Surrogate-model predictions

* P63/mmc Tb(0001) on I-42m V3S(110): surrogate r2SCAN+rVV10 work of separation 2.98 J/m²
* P42/mnm MgF2(100) on Fm-3m Rb2PtCl6(100): surrogate r2SCAN+rVV10 work of separation 0.17 J/m²
* α-Ta (100) on hexagonal Nb4AlC3 (0001): surrogate r2SCAN+rVV10 work of separation 4.21 J/m²
* cubic ZrC (100) on monoclinic ScTaO4 (110): surrogate r2SCAN+rVV10 (remark: this method failed a lab check: work of separation) work of separation 1.37 J/m²
* tetragonal Nb5Te4 (100) on cubic Sc4C3 (110): surrogate r2SCAN+rVV10 (remark: this method failed a lab check: work of separation) work of separation 1.3 J/m²
* cubic ScPd3 (111) on cubic YPd3 (111): surrogate r2SCAN+rVV10 work of separation 3.72 J/m²
* Pb (111) on Mo-ended Mo2B (001) (CuAl2 type): surrogate r2SCAN+rVV10 (remark: this method has passed no lab check, and failed one on pairs that react) work of separation 2.53 J/m²
* TiN (001) on NaTaO3 (010) (orthorhombic perovskite type): surrogate r2SCAN+rVV10 (remark: this method failed a lab check: a work of adhesion's change between two substrates) work of separation 1.14 J/m²
* cubic TiIr3 (100) on tetragonal SnO (001): surrogate r2SCAN+rVV10 (remark: this method failed a lab check: work of separation) work of separation 2.61 J/m²
* Pt3Sn (111) on Mo2N (101) (anti-anatase type): surrogate r2SCAN+rVV10 (remark: this method has passed no lab check, and failed one on pairs that react) work of separation 3.12 J/m²
* trigonal HfTe2 (0001) on face-centered cubic Pd (111): surrogate r2SCAN+rVV10 work of separation 1.42 J/m²
* P6/mmm ScB2(10-11) on P4/mmm NbIr(101): surrogate r2SCAN+rVV10 work of separation 4 J/m²
* Pb(001) on N-ended Ta2N(11−21) (ε-Fe2N structure): surrogate r2SCAN+rVV10 (remark: this method has passed no lab check, and failed one on pairs that react) work of separation 0.96 J/m²
* tetragonal TiH2 (101) on orthorhombic Cu3Ge (100): surrogate r2SCAN+rVV10 work of separation 1.95 J/m²
* I4/m Zr5Te4(100) on Pm-3m LaMg(110): surrogate r2SCAN+rVV10 work of separation 1.13 J/m²
* Fm-3m Mg2Si(110) on Pnma YScO3(001): surrogate r2SCAN+rVV10 work of separation 1.62 J/m²
* Cmcm YGe(001) on P-3m1 PdTe2(0001): surrogate r2SCAN+rVV10 work of separation 1.3 J/m²
* Ta(110) on B-ended TiB2(0001) (aluminium diboride structure): surrogate r2SCAN+rVV10 (remark: this method has passed no lab check, and failed one on pairs that react) work of separation 7.42 J/m²
* body-centered cubic K (111) on hexagonal ScB2 (0001): surrogate r2SCAN+rVV10 work of separation 1.85 J/m²
* MAX-phase Zr2InN (0001) on cubic ZrRu (110): surrogate r2SCAN+rVV10 work of separation 3.87 J/m²
* cubic ZrRu (100) on tetragonal BaTe2 (112): surrogate r2SCAN+rVV10 (remark: this method failed a lab check: work of separation) work of separation 2.28 J/m²
* antiferroelectric PbZrO3 (001) on orthorhombic perovskite BaTiO3 (010): surrogate r2SCAN+rVV10 work of separation 1.28 J/m²
* monoclinic NbTe2 (20-1) on rhombohedral YOF (0001): surrogate r2SCAN+rVV10 (remark: this method failed a lab check: work of separation) work of separation 0.38 J/m²
* CsCl-type VTc (100) on hexagonal AlN (10-10): surrogate r2SCAN+rVV10 (remark: this method failed a lab check: work of separation) work of separation 2.77 J/m²
* Ir(001) on W-ended WC(0001) (tungsten carbide structure): surrogate r2SCAN+rVV10 (remark: this method has passed no lab check, and failed one on pairs that react) work of separation 6.42 J/m²
* CoAl(110) on B-ended TiB2(0001) (aluminium diboride structure): surrogate r2SCAN+rVV10 (remark: this method has passed no lab check, and failed one on pairs that react) work of separation 4.61 J/m²
* I4/mmm In(110) on Pm-3m ThRh3(110): surrogate r2SCAN+rVV10 work of separation 3.63 J/m²
* cubic ThN (100) on rutile-type RuO2 (110): surrogate r2SCAN+rVV10 work of separation 4.65 J/m²
* Fm-3m PtIn2(110) on F-43m ScPdSb(110): surrogate r2SCAN+rVV10 (remark: this method failed a lab check: work of separation) work of separation 2.43 J/m²
* C2/m CuAl(001) on Pnma SrHfO3(001): surrogate r2SCAN+rVV10 (remark: this method failed a lab check: work of separation) work of separation 1.65 J/m²
* Os (0001) on TaC (110) (rock salt type): surrogate r2SCAN+rVV10 (remark: this method has passed no lab check, and failed one on pairs that react) work of separation 5.16 J/m²
* tetragonal Hf2Si (101) on tetragonal TiH2 (101): surrogate r2SCAN+rVV10 work of separation 2.37 J/m²